Estimates for ideal, clean interfaces

Formula & Functional & Remark & Work of separation [J/m²] \\
\hline
hexagonal ZrTe(11-20)/tetragonal AgAlTe$_{2}$(103) junction & ML-r2SCAN+rVV10 & this method failed a lab check: work of separation & 1.1 \\
orthorhombic CaSO$_{4}$(001)/rhombohedral Sb$_{2}$TeSe$_{2}$(0001) junction & ML-r2SCAN+rVV10 & - & 0.24 \\